crystal & space group & functional & result \\
\hline
La3Cu2Sn8Pd & P63mc & ML-DFT (r2SCAN) & interband ε2 (3 eV) 14.6 \\
Na2TaSbO6 & Fmmm & ML-r2SCAN+rVV10 & density 6.13 g/cm³ \\